Machine-learning estimates, not calculations

ML-r²SCAN+rVV10 gives the CaS(100) (Fm-3m)/KMgH3(100) (Pm-3m) interface a work of separation W_sep of 0.36 J m-2.